Ag1 Ru4 Zr5 (P4/mmm) by ML-DFT-r2SCAN → formation energy -0.57 eV per atom